hexagonal ordered BaTe0.5S0.5 in P63/mmc, #194 was studied in ML-r2SCAN+rVV10, where its CBM effective mass equals 0.47 m₀.
PdS2 (001) on top of Ta2GaC (0001) was studied in ML-r2SCAN+rVV10 (remark: this method failed a lab check), where its W_sep equals 3.19 J m⁻².
amorphous Ge69Al23Y8 oxide was studied in ML-HSE06 (remark: a learned potential made the glass), where its estimated E_g including tail states equals 4.75 eV.
orthorhombic WCs2F4(100) surface in Cmce, #64 was studied in ML-r2SCAN, where its surface energy equals 0.16 J m⁻².
Within ML-HSE06, monoclinic OsRb2O2F4 in C2/m, #12 is found to have an estimated E_g of 3.09 eV.
Within ML-r2SCAN with HSE06 band edges, an As interstitial in orthorhombic CaSiAsP in I212121, #24 (remark: further charges may be stable) is found to have an E(1+/0) - E_VBM of 0.76 eV.
orthorhombic PdErSi3(010) surface in Cmmm, #65 was studied in ML-r2SCAN, where its N adsorption energy (r2SCAN) equals -1.19 eV.
triclinic H10C11N2 in P1, #1 was studied in ML-r2SCAN+rVV10, where its effective mass of a hole (m*_h) equals 5.1 m₀.
Within an ML model of the study of adsorption in HSE06 (starting from r2SCAN's structures), tetragonal ordered Hf0.8Zr0.2As(001) surface in I4/m, #87 is found to have a HSE06 ΔE_ads(H) of 0.13 eV.
Within ML-r2SCAN, the amorphous HfO2/AuNi interface, interfacial oxygen 2 nm⁻² (remark: a learned potential made the glass; this method failed a lab check) is found to have an effective work function of 5.15 eV.
Si0.59B0.31Zn0.1O1.745 glass was studied in ML-r2SCAN with HSE06's shift (remark: a learned potential made the glass; this method failed a lab check), where its estimated E_Tauc equals 6.30 eV.
Fm-3m Cs2ZrCl6(111) on Pnma Cd2GeAs4(100) was studied in ML-r2SCAN+rVV10 with HSE06 band edges, where its E_v(Cs2ZrCl6) - E_v(Cd2GeAs4) equals -3.23 eV.
The (100) surface of SrGe in Cmcm was studied in ML-r2SCAN, where its work function Φ equals 2.81 eV.
monoclinic VCo2Te3 in P21/m, #11 was studied in ML-r2SCAN+rVV10, where its E_form equals -0.22 eV/atom.
Within ML-r2SCAN, a neutral O vacancy defect in monoclinic NbSrBa2O6 in P21/c, #14 (O-rich conditions) is found to have a ΔE_f of -0.27 eV.
BiOF in P4/nmm was studied in ML-r2SCAN, where its electronic contribution to the dielectric constant from r2SCAN equals 4.60.
Within ML-HSE06, monoclinic FeTeO3F(001) surface in P21/c, #14 (from the bulk band edges) is found to have an ionization potential (IP) of 7.30 eV.
Within ML-r2SCAN, monoclinic UVAc4N3 in P21, #4 is found to have an E_form of -0.89 eV/atom.
Within ML-r2SCAN+D3, Ga0.13Ge0.13Te0.6Se0.14 glass (remark: a learned potential made the glass) is found to have an estimated energy gap excluding band tails of 1.02 eV.
Within ML-r2SCAN+rVV10, tetragonal VO2Cl(100) surface in P4/n, #85 is found to have an ionization potential (IP) of 8.34 eV.
Within ML-HSE06 + SOC, InAs/In0.6875Ga0.3125As on GaP0.375Sb0.625(110) (remark: this method failed a lab check) is found to have an E_v(InAs) - E_v(In0.6875Ga0.3125As) of 0.12 eV.
Within ML-HSE06, antisite Al on the Te sublattice in monoclinic AlAuTe2 in Cc, #9 (remark: further charges may be stable) is found to have an E(0/1-) - E_VBM of 0.87 eV.
A neutral O vacancy in CsK3Sb2O5 in Cm (O-rich) was studied in ML-r2SCAN, where its ΔE_f equals 3.49 eV.
triclinic AgZn4Li5Se3S5 in P-1, #2 was studied in ML-r2SCAN (remark: without LO-TO splitting), where its ω_max(Γ) equals 384 1/cm.